Formula & Space group & Method & Remark & Estimated change in the smallest direct energy gap per unit volumetric strain [eV] \\
\hline
Ge₄H₂₄MnN₂O₈S₁₀ & I-4, tetragonal & ML-r2SCAN+rVV10 & - & 0.82 \\
CrBON & Pmc21 & ML-r²SCAN & - & 0.95 \\
SmGaS3 & P21/m & ML-r²SCAN & 4f levels left out & 1.34 \\
Li3In2(PO4)3 & R-3 & ML-r²SCAN & - & -6.19 \\
Br₃I₆Rb₃Sb₂ & P-3m1, trigonal & ML-r2SCAN+rVV10 & - & 1.85 \\
Sr23BeHf4O32 & Cm & ML-r2SCAN+U & - & -2.97 \\
Cl₁₁CsHgMn₂Tl₄ & P1, triclinic & ML-r2SCAN+rVV10 & - & 2.04 \\
AgC₂O₆Ru & C2/c, monoclinic & ML-r2SCAN+U & - & 0.30 \\
S₁₄Se₂W₃ & P1, triclinic & ML-r²SCAN & - & 1.28 \\
Ba₂O₃Te & P-3, trigonal & ML-r²SCAN & - & 0.68 \\
CaBi(YO3)2 & R-3 & ML-r²SCAN & - & -0.79 \\
Al₄O₈Sn & C2/m, monoclinic & ML-r²SCAN & - & -8.40 \\